1. non-crystalline Ni-Zr-B-Ti (25 at.% Zr, 24 at.% B and 23 at.% Ti, balance Ni): ML-DFT-r2SCAN (remark: a learned potential made the glass) density 6.37 g/cm³
2. Sc4BiTe3 (Cmmm), (201) surface: ML-r2SCAN+rVV10 work function 3.41 eV
3. Mn3Rh5B2 (P4/mbm): ML-DFT-r2SCAN bulk modulus 205 GPa
4. RbSbSe2 (C2/c), (010) surface, from the bulk band edges: ML-r2SCAN+rVV10 ionization potential 4.25 eV
5. CaGaAlSe4 (Ama2), (100) surface, from the bulk band edges: ML-DFT-HSE06 ionization potential 6.07 eV
6. HgGeN2 (Pna21), (110) surface, from the bulk band edges: ML-DFT-HSE06 ionization potential 6.19 eV
7. Ag2CdSnSe3S (Cm), Ag vacancy defect (Vac(Ag)), in the growth regime where the defect forms most readily: ML-r2SCAN+rVV10 with HSE06 band edges (remark: further charges may be stable) formation energy with Fermi level in mid gap 0.44 eV
8. amorphous Ga25Ge5Te70: ML-r2SCAN with HSE06's shift (remark: a learned potential made the glass; this method failed a lab check) predicted Tauc gap 0.72 eV
9. Ni2In deposited on CdS(000-1): ML-DFT-r2SCAN interface energy 0.16 J/m²
10. Li2MgPd (Fm-3m), (100) surface: ML-DFT-r2SCAN work function 3.04 eV
11. ZnSnS3 (R-3): ML-DFT-HSE06 electronic permittivity 6.97
12. Sr2Gd2V8O19 (C2): ML-DFT-r2SCAN static permittivity 21.0